Approximate values from a learned model for materials that may not exist (not calculations)

At the ML-r2SCAN+rVV10 level, Fm3̄m TiC(100) grown on Pa3̄ PtP₂(100) (remark: this method failed a lab check) shows a work of interfacial separation of 1.92 J/m^2. At the ML-r2SCAN+rVV10 level, Fm3̄m GeTe(110) grown on F4̄3m InSb(100) (remark: this method failed a lab check) shows a work of interfacial separation of 0.69 J/m^2. According to ML-r2SCAN+rVV10, I4/mmm SrO2(001) on P21/c NdS2(100) (remark: this method failed a lab check) has a work of interfacial separation of 0.51 J/m^2. According to ML-r2SCAN+rVV10, Fm3̄m Ag(111) grown on Fm3̄m LaTe(100) (remark: this method failed a lab check) has a work of interfacial separation of 1.33 J/m^2.